According to ML-r2SCAN+rVV10 with HSE06 band edges, the hexagonal Pt$_2$B(0001)/cubic SrSe(100) contact (remark: this method failed a lab check) has an electron barrier of 0.92 eV.

At the ML-r2SCAN+rVV10 with HSE06 band edges level, Fm-3m InTe(100) on Cmcm BaZnOS(010) (remark: this method failed a lab check) shows an electron barrier of 1.28 eV.

At the ML-r2SCAN+rVV10 with HSE06 band edges level, the monoclinic CoGe(100)/cubic LiCl(100) contact (remark: this method failed a lab check) shows an electron barrier of 3.98 eV.

At the ML-r2SCAN+rVV10 with HSE06 band edges level, the hexagonal Ru(0001)/orthorhombic AlGaN$_2$(100) [wurtzite (11-20)] contact (remark: this method failed a lab check) shows an electron barrier of 2.00 eV.

According to ML-r2SCAN+rVV10 with HSE06 band edges, the hexagonal TaB$_2$(10-12)/orthorhombic BaCO$_3$(101) contact (remark: this method failed a lab check) has an electron barrier of 1.88 eV.

At the ML-r2SCAN+rVV10 with HSE06 band edges level, Pm-3m YZn(110) on Pnma BaCO3(100) (remark: this method failed a lab check) shows an electron barrier of 1.48 eV.

At the ML-r2SCAN+rVV10 with HSE06 band edges level, the cubic LaNi$_2$(110)/cubic CoAl$_2$O$_4$(110) contact (remark: this method failed a lab check) shows an electron barrier of 2.41 eV.

According to ML-r2SCAN+rVV10 with HSE06 band edges, the body-centered cubic W(110)/tetragonal GeO$_2$(100) contact (remark: this method failed a lab check) has an electron barrier of 0.03 eV.

At the ML-r2SCAN+rVV10 with HSE06 band edges level, the face-centered cubic Pt(100)/cubic BeS(100) contact (remark: this method failed a lab check) shows an electron barrier of 2.25 eV.

At the ML-r2SCAN+rVV10 with HSE06 band edges level, the tetragonal ZrSiSe(001)/orthorhombic perovskite YScO$_3$(001) contact (remark: this method failed a lab check) shows an electron barrier of 4.14 eV.

At the ML-r2SCAN+rVV10 with HSE06 band edges level, the orthorhombic YSi(001)/trigonal Sm$_2$O$_2$S(0001) contact (remark: this method failed a lab check; 4f levels left out) shows an electron barrier of 0.83 eV.

According to ML-r2SCAN+rVV10 with HSE06 band edges, the face-centered cubic Pt(100)/orthorhombic LiC(011) contact, coincidence cell 4 (remark: this method failed a lab check) has an electron barrier of 1.00 eV.

According to ML-r2SCAN+rVV10 with HSE06 band edges, the cubic Co$_2$MnSi(110)/orthorhombic LaGaO$_3$(100) contact (remark: this method failed a lab check) has an electron barrier of 1.83 eV.

At the ML-r2SCAN+rVV10 with HSE06 band edges level, the hexagonal C(0001)/orthorhombic SrSi$_6$N$_8$(100) contact (remark: this method failed a lab check) shows an electron barrier of 1.62 eV.

At the ML-r2SCAN+rVV10 with HSE06 band edges level, the tetragonal Pt$_3$Ge(112)/cubic antiperovskite Ca$_3$PN(110) contact (remark: this method failed a lab check) shows an electron barrier of 1.38 eV.

At the ML-r2SCAN+rVV10 with HSE06 band edges level, the rhombohedral NiS(10-11)/rhombohedral Sb$_2$Te$_3$(0001) contact (remark: this method failed a lab check) shows an electron barrier of 0.01 eV.

According to ML-r2SCAN+rVV10 with HSE06 band edges, the tetragonal Nb$_4$O$_5$(100)/trigonal CaZn$_2$As$_2$(10-11) contact (remark: this method failed a lab check) has an electron barrier of 0.65 eV.

According to ML-r2SCAN+rVV10 with HSE06 band edges, Cmcm ScGe(010) on I41/a SrAu2O4(110) (remark: this method failed a lab check) has an electron barrier of 1.12 eV.

According to ML-r2SCAN+rVV10 with HSE06 band edges, Pm-3m AuZn(110) on R-3m TlBiTe2(10-14) (remark: this method failed a lab check) has an electron barrier of -0.35 eV.

At the ML-r2SCAN+rVV10 with HSE06 band edges level, a film of Im-3m W (110) on Fm-3m Tl2PtCl6 (110) (remark: this method failed a lab check) shows an electron barrier of 0.34 eV.

According to ML-r2SCAN+rVV10 with HSE06 band edges, R-3m Sb(0001) on P-3m1 BaMg2Bi2(10-11) (remark: this method failed a lab check) has an electron barrier of 0.92 eV.

At the ML-r2SCAN+rVV10 with HSE06 band edges level, the face-centered cubic Pt(111)/tetragonal Ba$_2$SnO$_4$(001) contact (remark: this method failed a lab check) shows an electron barrier of 1.88 eV.

At the ML-r2SCAN+rVV10 with HSE06 band edges level, the CaCu5-type ThIr$_5$(10-10)/monoclinic BaBiO$_3$(10-1) contact (remark: this method failed a lab check) shows an electron barrier of -0.30 eV.

At the ML-r2SCAN+rVV10 with HSE06 band edges level, the cubic La(100)/cubic SrO(100) contact (remark: this method failed a lab check) shows an electron barrier of 0.41 eV.

According to ML-r2SCAN+rVV10 with HSE06 band edges, the tetragonal WSi$_2$(110)/tetragonal SrHBr(001) contact (remark: this method failed a lab check) has an electron barrier of 1.66 eV.

At the ML-r2SCAN+rVV10 with HSE06 band edges level, the tetragonal MoO$_2$(100)/ZnS(100) (Fm-3m) contact (remark: this method failed a lab check) shows an electron barrier of 1.25 eV.

According to ML-r2SCAN+rVV10 with HSE06 band edges, the trigonal TiSe$_2$(0001)/tetragonal PtS(101) contact (remark: this method failed a lab check) has an electron barrier of 1.08 eV.

According to ML-r2SCAN+rVV10 with HSE06 band edges, the B1 LaBi(100)/orthorhombic Cu$_2$ZnSiS$_4$(110) contact (remark: this method failed a lab check) has an electron barrier of 1.21 eV.

At the ML-r2SCAN+rVV10 with HSE06 band edges level, I4/mcm Mo5Si3(101) on F-43m CuI(110) (remark: this method failed a lab check) shows an electron barrier of 1.45 eV.

At the ML-r2SCAN+rVV10 with HSE06 band edges level, Pm-3n Nb3Ge(110) on P63/m Si3N4(10-10) (remark: this method failed a lab check) shows an electron barrier of 3.28 eV.

At the ML-r2SCAN+rVV10 with HSE06 band edges level, the hexagonal YB$_2$(10-11)/cubic Li$_2$S(111) contact (remark: this method failed a lab check) shows an electron barrier of 1.08 eV.

At the ML-r2SCAN+rVV10 with HSE06 band edges level, the 3C-Ag(111)/rhombohedral BiFeO$_3$(11-20) contact (remark: this method failed a lab check) shows an electron barrier of 1.05 eV.